# Machine-learning estimates for real and hypothetical materials (not calculations)

Sn3Se7 (P1) was studied in ML-r²SCAN+rVV10 and r²SCAN, where its hydrostatic charge coefficient dh (absolute value) equals 11.49 pC/N. Ba2ZnSi2O7 (P-42_1m) was studied in ML-r²SCAN, where its hydrostatic charge coefficient dh (absolute value) equals 0.00 pC/N. NiF4 (Fdd2) was studied in ML-r²SCAN and HSE06, where its hydrostatic charge coefficient dh (absolute value) equals 5.81 pC/N. Within ML-r²SCAN, Li6Mg3Zn4Si13O36 (P2_12_12) is found to have a hydrostatic charge coefficient dh (absolute value) of 0.00 pC/N. Within ML-r²SCAN+rVV10 and r²SCAN, BaLu2Se4 (Cc) is found to have a hydrostatic charge coefficient dh (absolute value) of 2.21 pC/N. Within ML-r²SCAN, LiBa4GdS4(CS3)2 (I-42m) is found to have a hydrostatic charge coefficient dh (absolute value) of 0.44 pC/N. Cu2BaSiSe2S2 (Fmm2) was studied in ML-r²SCAN, where its hydrostatic charge coefficient dh (absolute value) equals 1.37 pC/N. CaHf6Zr3NiO20 (Pna2_1) was studied in ML-r²SCAN, where its hydrostatic charge coefficient dh (absolute value) equals 1.00 pC/N. Within ML-r²SCAN, KTh2(PO4)3 (P2_13) is found to have a hydrostatic charge coefficient dh (absolute value) of 0.12 pC/N. Al2Te2Se (Cc) was studied in ML-r²SCAN+rVV10 and r²SCAN, where its hydrostatic charge coefficient dh (absolute value) equals 2.55 pC/N. Within ML-r²SCAN+rVV10 and r²SCAN, AlSb (P-42_1m) is found to have a hydrostatic charge coefficient dh (absolute value) of 0.04 pC/N. Within ML-r²SCAN, Ta2Co2GaSb (I-42d) is found to have a hydrostatic charge coefficient dh (absolute value) of 0.03 pC/N.